Crystal  Symmetry  Case  Method  Remark  Valence band maximum below the vacuum level [eV]
(110)-oriented CuCrO4 surface  No. 13  from the bulk band edges  ML-r2SCAN+U  -  7.75
NaPdPtO4  Imma  (010) surface, from the bulk band edges  ML-DFT-r2SCAN  -  4.87
IrSiTe  P21/c  (010) surface, from the bulk band edges  ML-DFT-HSE06  -  5.71
GdErTl3InSe5  P212121  (111) surface, from the bulk band edges  ML-r2SCAN+rVV10  4f levels left out  4.33
Ge3MoO6  C2/c  (11-1) surface, from the bulk band edges  ML-DFT-r2SCAN  -  5.93
(100)-oriented Ca2Nb2O7 surface  No. 4  from the bulk band edges  ML-DFT-HSE06  -  7.21
(110)-oriented LaSmAl2O6 surface  No. 31  from the bulk band edges  ML-r2SCAN+rVV10  4f levels left out  6.59
KSi  P42/nmc  (301) surface, from the bulk band edges  ML-DFT-HSE06  -  2.56
(011)-oriented ScAl2N3 surface  No. 38  from the bulk band edges  ML-DFT-HSE06  -  5.26
(210)-oriented BaTe surface  No. 225  from the bulk band edges  ML-r2SCAN+rVV10  -  4.60
Mg2FeOsO6  R3  (12-32) surface, from the bulk band edges  ML-DFT-HSE06  -  6.69
(001)-oriented BaHf2O5 surface  No. 64  from the bulk band edges  ML-DFT-r2SCAN  -  5.13